Machine-learning estimates for materials that may not exist (not calculations).

Ga₃Re₅ in No. 139
functional: ML-r2SCAN
formation energy: 0.10 eV/atom

Cu(111)/BeO(11−20)
functional: ML-r2SCAN+rVV10 with HSE06 band edges
electron barrier: 5.15 eV

LaScO3/SrHf0.25Sn0.75O3 on CaHf0.25Sn0.75O3(001)
functional: an ML model of a dielectric-dependent hybrid+SOC
remark: this method failed a lab check
electron barrier from the first layer into the second: -1.37 eV

ReIr₃Mg₁₆Al₄ in No. 194
functional: ML-r2SCAN
phonon-limited resistivity at 300 K: 40.6 μΩ cm

Sn₃S₂Cl₂ in No. 12
functional: ML-r2SCAN
static dielectric constant: 34.5

Mg₃ZnTe₄(102) in No. 121
functional: ML-RPBE
adsorption energy of O by RPBE: 0.93 eV

Nb₃Fe₇Mg₂(10-11) in No. 166
functional: ML-r2SCAN
surface energy: 2.23 J/m2

Yb on AlGaN2(10-10)
functional: ML-r2SCAN with HSE06 band edges
remark: this method failed a lab check
electron barrier: 1.87 eV